Estimates, from a fitted model

Columns: ML-estimated Debye temperature Θ_D [K]; ML-estimated fusion temperature [K]; ML-estimated highest Γ-point phonon frequency [cm⁻¹]
ErIrB4 [Pbam], 525 2314 951
Cd2MgMoO6, 402 1517 778
Al2Fe, 596 1501 427
Al3CoGdNb [P6/mmm], 375 1597 398
YbVSe2O8, 341 1046 959
Ta0.2Zr0.8 [Im-3m], 183 1905 193
BaCr2Se4, 228 1486 276
Ga4Fe, 373 879 318
Ge3NiYb, 275 1247 266
Mo8P41, 519 1347 523
NiSbTe, 256 1152 226
CsYS2O6, 270 1066 1093
Li8SiS6 [Pna2_1], 447 1271 578
Ta3Cu0.85Mg0.15O8, 433 1839 897
CeSn2Cu2, 248 1336 221
Zr0.81Ta0.19 [Im-3m], 186 1908 194
F5SiB2, 210 272 1347
Sn0.4Ge0.6O2, 607 1664 863
Eu2Ir2S7, 265 1596 381
ScPd2Ge, 264 1670 225
Nb0.95Ti0.05, 271 2432 232
Tc3IrGe [P2_13], 361 1803 292
LuCu0.75Ga0.25As2, 249 1394 229
Lu0.7Sc0.3MnSi, 365 1733 367